Values estimated by a neural network for materials that may not exist (not first-principles results)

At the ML-DFT (r2SCAN) level, MoTa on top of Al2O3, interfacial oxygen 4.5 nm⁻² (remark: a learned potential made the glass) shows a unrelaxed work of separation of 2.27 J/m².
According to ML-DFT (r2SCAN), Mo3Tl on top of ZrO2 (remark: a learned potential made the glass) has a unrelaxed work of separation of 1.02 J/m².
According to ML-DFT (r2SCAN), LuOs on amorphous ZrO2 (remark: a learned potential made the glass) has a unrelaxed work of separation of 4.01 J/m².
At the ML-DFT (r2SCAN) level, Tl3Ir on top of HfO2, interfacial oxygen 7 nm⁻² (remark: a learned potential made the glass) shows a unrelaxed work of separation of 2.21 J/m².
At the ML-DFT (r2SCAN) level, Hf3Al on top of ZrO2 (remark: a learned potential made the glass) shows a unrelaxed work of separation of 4.01 J/m².
According to ML-DFT (r2SCAN), CdHf on top of SiO2 (remark: a learned potential made the glass) has a unrelaxed work of separation of 0.56 J/m².
According to ML-DFT (r2SCAN), InMg on top of SiO2 (remark: a learned potential made the glass) has a unrelaxed work of separation of 0.68 J/m².
According to ML-DFT (r2SCAN), Zr3W on amorphous ZrO2 (remark: a learned potential made the glass) has a unrelaxed work of separation of 3.99 J/m².
According to ML-DFT (r2SCAN), GaTl on top of SiO2 (remark: a learned potential made the glass) has a unrelaxed work of separation of 0.08 J/m².
According to ML-DFT (r2SCAN), crystalline Nb3HfN4 on top of HfO2 (remark: a learned potential made the glass) has a unrelaxed work of separation of 2.02 J/m².
At the ML-DFT (r2SCAN) level, Pb3Zn on top of ZrO2 (remark: a learned potential made the glass) shows a unrelaxed work of separation of 0.29 J/m².
At the ML-DFT (r2SCAN) level, RhPt on top of HfSiO4 (remark: a learned potential made the glass) shows a unrelaxed work of separation of 0.81 J/m².
According to ML-DFT (r2SCAN), crystalline RuVN2 on top of Al2O3 (remark: a learned potential made the glass) has a unrelaxed work of separation of 1.34 J/m².
At the ML-DFT (r2SCAN) level, ZrGa on amorphous Al2O3 with 4.5 O/nm² between them (remark: a learned potential made the glass) shows a unrelaxed work of separation of 2.79 J/m².
At the ML-DFT (r2SCAN) level, VMo on amorphous HfO2 (remark: a learned potential made the glass) shows a unrelaxed work of separation of 2.98 J/m².
At the ML-DFT (r2SCAN) level, Ir3Ag on amorphous ZrO2 with 4.5 O/nm² between them (remark: a learned potential made the glass) shows a unrelaxed work of separation of 2.33 J/m².